{"compound": "Y8As3S4", "space_group": "C2/m, #12", "system": "(20-1)-oriented surface", "method": "ML-r2SCAN", "E_vac − E_F [eV]": 2.93}
{"compound": "AcIn2Ga9N12", "space_group": "P1, #1", "method": "ML-r2SCAN", "formation energy from the elements [eV/atom]": -0.58}
{"compound": "Ba3GeO(010) deposited on BaHfN2(001)", "method": "ML-r2SCAN+rVV10", "remark": "this method failed a lab check", "interface separation energy [J/m²]": 0.92}
{"compound": "Sn3BrF5", "space_group": "P21/c", "system": "(100) surface, from the bulk band edges", "method": "ML-r2SCAN", "ionization energy [eV]": 6.13}
{"compound": "Sr4MnCrO8", "space_group": "Cmmm, #65", "method": "ML-r2SCAN+U and HSE06", "static dielectric constant ε_0": 20.3}
{"compound": "Tl4V2O7 (thallium pyrovanadate)", "space_group": "P-3m1, #164", "system": "T = 300 K", "method": "ML-r2SCAN+rVV10", "isotopically pure lattice thermal conductivity [W/m-K]": 0.77}
{"compound": "Nb6Mo5Si", "space_group": "Immm, #71", "system": "(114)-oriented surface", "method": "ML-RPBE", "surface formation energy [J/m²]": 2.34}
{"compound": "Zn(0001) on Sr-ended SrHfO3(010) (orthorhombic perovskite structure)", "method": "ML-r2SCAN+rVV10 with HSE06 band edges", "n-type SBH [eV]": 2.36}
{"compound": "ScTiCl4", "space_group": "Pnnm, #58", "method": "ML-r2SCAN+D4", "incompressibility [GPa]": 22.3}
{"compound": "BaRu2Bi5F22", "space_group": "Fmmm", "method": "ML-r2SCAN", "effective mass of a hole (m*_h) [m₀]": 17.4}
{"compound": "zinc selenide (110) deposited on BaMg2As2(0001)", "method": "ML-r2SCAN+rVV10", "remark": "this method failed a lab check", "interface separation energy [J/m²]": 0.69}
{"compound": "CaCd2P2", "space_group": "P-3m1, #164", "method": "ML-r2SCAN", "optical dielectric constant": 9.9}
{"compound": "Sc4Hf3O12", "space_group": "Cccm, #66", "method": "ML-r2SCAN", "formation energy from the elements [eV/atom]": -3.78}
{"compound": "Ca3Sc(CO3)F7", "space_group": "C2, #5", "system": "(001)-oriented surface, from the bulk band edges", "method": "ML-r2SCAN", "ionization energy [eV]": 7.58}
{"compound": "TiN(001) on SnO2-ended BaSnO3(001) (cubic perovskite structure)", "method": "ML-r2SCAN+rVV10", "remark": "this method failed a lab check", "work of interfacial separation per unit area [J/m²]": 2.03}
{"compound": "thorium dioxide (111)/copper niobium selenide (100) heterostructure", "method": "ML-r2SCAN+rVV10 with HSE06 band edges", "valence band offset of ThO2 with respect to Cu3NbSe4 [eV]": -1.84}
{"compound": "Cu3In2AlO6", "space_group": "P63/mcm, #193", "system": "(0001)-oriented surface, from the bulk band edges", "method": "ML-r2SCAN+U", "ionization energy [eV]": 4.83}
{"compound": "Y3Cu4", "space_group": "R-3, #148", "system": "Cu–Y exchange defect, charge: 0", "method": "ML-r2SCAN", "defect formation energy E_form of a closely spaced antisite pair [eV]": 2.03}
{"compound": "Pnma Co2Si(001) on I4/mcm CuAl2(110), fit 2", "method": "ML-r2SCAN+rVV10", "remark": "this method failed a lab check", "interface separation energy [J/m²]": 3.70}
{"compound": "Y18Mn8Ga6N9", "space_group": "Cmmm, #65", "system": "(131)-oriented surface", "method": "ML-r2SCAN", "surface formation energy [J/m²]": 1.43}
{"compound": "ScCu", "space_group": "Pm-3m, #221", "system": "(100)-oriented surface", "method": "ML-r2SCAN+rVV10", "E_vac − E_F [eV]": 4.10}
{"compound": "glassy Ge0.88Al0.08Si0.04O0.295N1.11", "method": "ML-r2SCAN with HSE06's shift", "remark": "a learned potential made the glass; this method failed a lab check", "estimated optical band gap (Tauc) [eV]": 3.22}
{"compound": "Y4Mg3Al", "space_group": "P4/mmm, #123", "method": "ML-r2SCAN", "estimated electronic band gap [eV]": 0.00}
{"compound": "PbO (plumbous oxide)", "space_group": "P213, #198", "system": "temperature: 300", "method": "ML-r2SCAN", "mean κ_lat at 300 K with no phonon–isotope scattering (r2SCAN phonon BTE) [W/m-K]": 2.53}